ML estimates for possibly hypothetical materials:

## In3Pt2Ca2 in C2/m
ML-r²SCAN results
predicted energy gap: 0.00 eV

## ThTi3AlSbIr4 in Imm2
ML-r²SCAN results
predicted energy gap: 0.00 eV